Estimated by a model fitted to DFT

Calculations on a molybdenum–hafnium defect pair (MoGa–HfGa) in beta-Ga₂O₃ (space group C2/m) with estimated HSE (remark: shallow levels aren't counted) yield a (2+/+) CTL above the VBM of 2.75 eV.

With ML-estimated HSE, we obtain for La on Zr's site next to interstitial Li in monoclinic ZrO2 (space group P21/c) (remark: shallow levels aren't counted) a (0/-) CTL above the VBM of 5.19 eV.

With ML-predicted HSE, we obtain for an iron–fluorine defect pair (Feᵢ–F_O) in A-La₂O₃ an E_bind (F_O⁺ + Feᵢ²⁺ -> (F_O-Feᵢ)³⁺, energy cost of separating the pair) of -0.26 eV.

With ML-estimated r²SCAN, we obtain for vanadium hopping between interstitial positions in InP (space group F4̄3m) (zinc-blende, q=+5) a migration barrier of 2.26 eV.

Calculations on a silicon–nickel defect pair (Siᵢ–Niᵢ) in Si-I with surrogate HSE yield an E_bind (neutral pair from neutral constituents, energy cost of separating the pair) of 0.79 eV.

Calculations on a gallium–arsenic defect pair (GaO–AsSi) in α-quartz SiO₂ with ML-predicted HSE yield an E_bind (EF at midgap, energy cost of separating the pair) of 3.53 eV.

Calculations on a fluorine–bismuth defect pair (Fᵢ–Bi_C) in 4H-SiC with ML-HSE (remark: shallow levels aren't counted) yield a (+/0) CTL below the CBM of 2.35 eV.

With ML-estimated HSE, we obtain for a cadmium–carbon defect pair (CdHf–CO) in HfO₂ (space group Pca2₁) (remark: shallow levels aren't counted) a (0/2-) CTL above the VBM of 3.61 eV.